Surrogate-model predictions

compound & method & remark & interface separation energy [J m-2] \\
\hline
InSiTe3(0001) on a Tl2PtCl6(111) substrate & ML-estimated r2SCAN+rVV10 & - & 0.32 \\
Ir2P(110) on a Cu3VS4(110) substrate & ML-estimated r2SCAN+rVV10 & this method failed a lab check: work of separation & 1.48 \\
Mo3Al2C(100) on an Ag2BaGeS4(001) substrate & ML-estimated r2SCAN+rVV10 & this method failed a lab check: work of separation & 2.23 \\
P4/mmm TaRu(110) on I4/m Nb21S8(100) & ML-estimated r2SCAN+rVV10 & - & 4.02 \\